| Formula | Functional | Remark | Separation work [J/m²] |
|---|---|---|---|
| Cu2ZnGeS4(103) [I-42m] covered by CuBr(110) [F-43m], lattice match 3 | ML-r2SCAN+rVV10 | this method failed a lab check | 0.7 |
| F-43m BP(100) on Fm-3m Cu(111), fit 3 | ML-r2SCAN+rVV10 | this method failed a lab check | 3.0 |
| SrMg2N2(10-11) [P-3m1] covered by Ag(100) [Fm-3m] | ML-r2SCAN+rVV10 | this method failed a lab check | 1.0 |
| Cu(110) [Fm-3m] covered by LaZn5(11-21) [P6/mmm], lattice match 3 | ML-r2SCAN+rVV10 | this method failed a lab check | 2.9 |